ML-DFT-r2SCAN gives triclinic Pt7Ni4Cr (P-1) a ρλ along the most favorable axis of 9.6 ×10⁻¹⁶ Ω m².

ML-DFT-r2SCAN gives monoclinic Al2Sr3P4 (C2/c) a C66 of 33.3 GPa.